ML estimates for materials that may not exist:

formula; space group; theory; predicted energy band gap [eV]
Ta3Cr2Ir; P4/mmm; ML-DFT (r2SCAN); 0.0